Neural-network predictions (not first-principles results):

Rb2C2O5 (space group C2/c)
functional: ML-HSE06 hybrid DFT
estimated band gap: 6.29 eV

ZnAu2LaSi (space group I4/mmm)
functional: ML-HSE06 hybrid DFT
estimated band gap: 0.00 eV

FeSi2O5 (space group Cmcm)
functional: ML-HSE06 hybrid DFT
estimated band gap: 3.83 eV

WAgCa2O6 (space group P1)
functional: ML-HSE06 hybrid DFT
estimated band gap: 1.76 eV

Ca23CdGe4O32 (space group Cmmm)
functional: ML-HSE06 hybrid DFT
estimated band gap: 4.02 eV

SrSn6GeTe9 (space group P21/m)
functional: ML-HSE06 hybrid DFT
estimated band gap: 0.48 eV

Sr4Sc2Sn3P3Ru6 (space group P-3m1)
functional: ML-HSE06 hybrid DFT
estimated band gap: 0.00 eV

Ag4In2La3F9 (space group Pc)
functional: ML-HSE06 hybrid DFT
estimated band gap: 0.00 eV

LiSi16Ge12BiP2 (space group P-1)
functional: ML-HSE06 with spin-orbit coupling
estimated band gap: 0.68 eV

TaAg3BrF7 (space group C2)
functional: ML-HSE06 hybrid DFT
estimated band gap: 3.62 eV

Gd2Ca2O5 (space group C2/m)
functional: ML-HSE06 hybrid DFT
estimated band gap: 5.05 eV

Sn4VLi4O12 (space group I2_12_12_1)
functional: ML-HSE06 hybrid DFT
estimated band gap: 3.16 eV